Compound & Symmetry & Case & Functional & Remark & Result \\
\hline
β-Ga$_{0.5}$Al$_{1.5}$O$_{3}$/β-AlGa$_{0.75}$In$_{0.25}$O$_{3}$ heterojunction (substrate: β-Al$_{1.5}$In$_{0.25}$Ga$_{0.25}$O$_{3}$($\bar{2}$01)) & - & - & an ML model of a dielectric-dependent hybrid + spin-orbit coupling & this method failed a lab check & VBO (β-Al$_{1.5}$Ga$_{0.5}$O$_{3}$ relative to β-AlIn$_{0.25}$Ga$_{0.75}$O$_{3}$) -0.4 eV \\
GaSbTeSe2 & P1 & - & ML-r2SCAN+rVV10 & without LO-TO splitting & highest Γ-point phonon frequency 260 cm^-1 \\
PIO$_{2}$(001) & P4/nmm & - & ML-DFT (r2SCAN) & - & VBM depth below vacuum 6.4 eV \\
amorphous Ti$_{0.69}$Si$_{0.31}$O$_{2}$ & - & - & ML-r2SCAN+rVV10 & a learned potential made the glass & E$_{form}$ -3.2 eV atom⁻¹ \\
film of crystalline Al$_{3}$NbC$_{4}$ on ZrO$_{2}$, with 4.5 interfacial O atoms per nm² & - & - & ML-DFT (r2SCAN) & a learned potential made the glass; this method failed a lab check & effective work function (EWF) 3.7 eV \\
MgS$_{0.4375}$Se$_{0.3125}$Te$_{0.25}$/AlSb$_{0.4375}$As$_{0.5625}$ heterojunction (substrate: InAs(110)) & - & - & ML-HSE06 + spin-orbit coupling & this method failed a lab check & VBO (MgS$_{0.4375}$Se$_{0.3125}$Te$_{0.25}$ relative to AlAs$_{0.5625}$Sb$_{0.4375}$) -1.5 eV \\
ordered In$_{0.25}$Ga$_{0.75}$P & P$\bar{4}$3m & substitutional Sc on the In site (Sc$_{In}$) & ML-r2SCAN with HSE06 band edges & further charges may be stable & (0/1−) acceptor level above the valence band 2.1 eV \\
RbZr$_{2}$Sc$_{5}$Mn$_{2}$S$_{14}$ & R$\bar{3}$m & - & ML-r2SCAN+rVV10, quasi-harmonic to first order & - & direction-averaged linear expansion coefficient α$_{L}$(300 K) computed with the r2SCAN functional 12 10⁻⁶/K \\
amorphous Si64Y23B13 oxide & - & - & ML-DFT (r2SCAN) & a learned potential made the glass & ε$_{s}$ 6.6 \\
CsSi$_{3}$BP$_{4}$(31$\bar{1}$) & C2/m & from the bulk band edges & ML-r2SCAN+rVV10 & - & VBM depth below vacuum 4.6 eV \\
monolayer ZrSe2 on PtTe & - & - & ML-r2SCAN+rVV10 & - & energy per unit area to separate the interface into unrelaxed slabs 0.3 J/m2 \\
β-AlGaO3/β-AlIn0.5Ga0.5O3 on β-Al0.5In0.5GaO3(−201) & - & - & an ML model of a dielectric-dependent hybrid + spin-orbit coupling & this method failed a lab check & CBO (β-AlIn$_{0.5}$Ga$_{0.5}$O$_{3}$ relative to β-AlGaO$_{3}$) -0.3 eV \\
AlF$_{3}$(10$\bar{1}$0) covered by Bi(0001) & - & - & ML-r2SCAN+rVV10 with HSE06 band edges & - & electron barrier height 2.1 eV \\
Fe2Sc3O8 & P-1 & - & ML-r2SCAN+U & - & bulk modulus B$_{0}$ 171 GPa \\
film of crystalline Ta$_{3}$Pd on HfO$_{2}$, with 7 interfacial O atoms per nm² & - & - & ML-DFT (r2SCAN) & a learned potential made the glass; this method failed a lab check & effective work function (EWF) 4.0 eV \\
In$_{0.5625}$Ga$_{0.4375}$As$_{0.125}$P$_{0.875}$/Mg$_{0.9375}$Hg$_{0.0625}$S heterojunction (substrate: GaAs(110)) & - & - & ML-HSE06 + spin-orbit coupling & this method failed a lab check & CBO (Hg$_{0.0625}$Mg$_{0.9375}$S relative to In$_{0.5625}$Ga$_{0.4375}$As$_{0.125}$P$_{0.875}$) 0.2 eV \\
Pt (platinum) & Fm$\bar{3}$m & dilute Hf impurity & ML-DFT (r2SCAN) & - & solution energy E$_{sol}$ (elemental solute reference) -4.5 eV \\
bilayer ScCuAs2Se6 & - & - & ML-r2SCAN+rVV10 & this method failed a lab check & work of adhesion 0.29 J/m2 \\
amorphous Zr$_{0.48}$Hf$_{0.43}$Sr$_{0.09}$O$_{1.91}$ & - & - & ML-r2SCAN with HSE06's shift & a learned potential made the glass; this method failed a lab check & predicted Tauc optical gap 5.2 eV \\
MoPt$_{2}$Si$_{3}$/AlN(10$\bar{1}$0) interface & - & - & ML-r2SCAN with HSE06 band edges & this method failed a lab check & electron barrier height 2.5 eV \\
MgCd2S3 & Cmc21 & (010) surface, from the bulk band edges & ML-r2SCAN+rVV10 & - & VBM depth below vacuum 6.6 eV \\
amorphous Ge$_{0.15}$Sb$_{0.05}$Se$_{0.1}$S$_{0.7}$ & - & - & ML-r2SCAN+D3 & a learned potential made the glass & predicted E$_{g}$ (without band tails) 2.1 eV \\
amorphous Co$_{0.57}$Fe$_{0.33}$Ta$_{0.06}$B$_{0.04}$ & - & - & ML-DFT (r2SCAN) & a learned potential made the glass & mass density 9.2 g/cm^3 \\
Fm-3m Li2Te(111) on I41/amd ScVO4(101) & - & - & ML-r2SCAN+rVV10 with HSE06 band edges & - & VBO (Li$_{2}$Te relative to ScVO$_{4}$) 3.2 eV \\